1. ordered Cd0.5Zn0.5S (P-4m2), single Cd ↔ Zn site swap, charge: 0: ML-r²SCAN+rVV10 E_f (close antisite pair) -0.1 eV
2. B1 Na1 O8 S2 (P2/c), single S ↔ O site swap, charge: 0: ML-r2SCAN E_f (close antisite pair) 3.4 eV
3. Ba3 Ga2 O6 (I4/mmm), single Ga ↔ Ba site swap, charge: 0: ML-r2SCAN E_f (close antisite pair) 3.8 eV
4. Ag1 Cr2 Te4 (Fd-3m), single Ag ↔ Cr site swap, charge: 0: ML-r²SCAN+rVV10 E_f (close antisite pair) 1.3 eV
5. La1 Mo1 N3 (C2/c), single Mo ↔ La site swap, charge: 0: ML-r2SCAN E_f (close antisite pair) 5.1 eV
6. Al9 Nd7 Ni2 Pt7 (Pnma), single Pt ↔ Nd site swap, charge: 0: ML-r2SCAN E_f (close antisite pair) 2.9 eV
7. Pd7 Pt2 (P-31m), single Pt ↔ Pd site swap, charge: 0: ML-r2SCAN E_f (close antisite pair) 0.0 eV
8. C13H16S5 (P21), S and C on each other's sites, charge: 0: ML-r²SCAN+rVV10 E_f (close antisite pair) 0.7 eV
9. Mo3 O12 Rb2 Te1 (P31c), single Te ↔ Mo site swap, charge: 0: ML-r2SCAN E_f (close antisite pair) 1.9 eV
10. Ag6 F12 P1 (R-3), single Ag ↔ P site swap, charge: 0: ML-r2SCAN E_f (close antisite pair) 3.2 eV
11. Ba1 Ga2 Pt2 (P2_1/c), single Ga ↔ Pt site swap, charge: 0: ML-r2SCAN E_f (close antisite pair) 1.7 eV
12. ZnTiO3 (R-3), Ti and Zn on each other's sites, charge: 0: ML-r2SCAN E_f (close antisite pair) 1.0 eV